Crystal	Space group	Theory	Remark	Result
KSb	P21/c	ML-r2SCAN+rVV10	-	Debye velocity 1.7 km s⁻¹
Y3Ir2Al9	Immm	ML-DFT (r2SCAN)	-	density 5.8 g/cm3
amorphous aluminum silicon hafnium oxynitride (Si/(Al+Si+Hf) = 0.31, Hf/(Al+Si+Hf) = 0.3, N/(N+O) = 0.36)	-	ML-r2SCAN+rVV10	a learned potential made the glass	⟨CN_cation⟩ 4.7
CdZn3Se4	Pc	ML-r2SCAN+rVV10	-	Poisson ratio 0.33